formula	method	remark	valence band offset (first layer relative to the second layer) [eV]
In0.4375Ga0.5625Sb/In0.125Ga0.875As on Al0.6875Ga0.3125Sb(001)	ML-HSE06 + spin-orbit coupling	this method failed a lab check	0.34